These calculated values have been blurred a little, so none is exact

crystal	symmetry	case	method	remark	result
monoclinic ZrO2	P21/c	complex of a vacant O site and a H_i interstitial	approximate HSE06	-	binding energy (positive if they attract) (v_O(-1) + H_i(-1) → v_O–H_i(-2)) 0.85 eV
InGaZnO4	-	interstitial Ge in charge state +2, ordered crystalline	approximate r2SCAN	-	kinetic barrier to long-range diffusion (along [0 1 0]) 1.32 eV
β-Ga2O3	C2/m	complex of N at an O site and a H_i interstitial	approximate HSE06	N_O–H_i(+5) may not be converged	ε(+5/+3) − E_V 0.96 eV
beta-Si3N4	P63/m	Si-on-N substitution and one Mg atom in place of a host Si atom on neighbouring sites	approximate HSE06	-	binding energy (positive if they attract) (Mg_Si(0) + Si_N(+2) + h⁺ → Mg_Si–Si_N(+3)) 8.83 eV